Values estimated by a neural network for possibly hypothetical materials.

ML-r2SCAN run on GeIn8Pt4 (I4/mmm, tetragonal) finished: permittivity at 633 nm (ε2) = 18